Estimates for ideal, clean interfaces

Crystal  Theory  Work of separation [J/m2]
Im-3m Fe (110) deposited on Fm-3m Pd (111)  surrogate r2SCAN+rVV10  4.4
Fd-3m YNi2 (110) deposited on Pm-3m CuAu3 (110)  surrogate r2SCAN+rVV10  3.56
P21/m NbSe3 (001) deposited on P213 PdGa (100)  surrogate r2SCAN+rVV10  0.96
I4/mcm Mo2B(211) on Pm-3m MgAu(100)  surrogate r2SCAN+rVV10  2.71